Estimates from a network trained on simulations for known or invented materials (not first-principles results)

| Compound | Space group | System | Functional | Remark | Result |
|---|---|---|---|---|---|
| orthorhombic InHg4PSe4(100) slab | Cmc21, orthorhombic | - | ML-DFT (r2SCAN) | - | surface energy per unit area 0.16 J/m² |
| H39C26N5O8 | P-1 | at 300 K | ML-DFT (r2SCAN) | - | lattice contribution to thermal conductivity in the isotopically pure limit 1.32 W/m·K |
| Al0.75Ga0.25As0.4375P0.5625/GaP0.6875As0.3125 heterostructure on GaP(001) | - | - | ML-HSE06 + SOC | this method failed a lab check | valence band offset (Al0.75Ga0.25As0.4375P0.5625 relative to GaAs0.3125P0.6875) -0.36 eV |
| rhombohedral GaFrO2 | R-3m, rhombohedral | Fr vacancy hopping, ion charge: 1, path: the easiest | ML-HSE06 on a learned potential's paths | - | migration barrier 0.41 eV |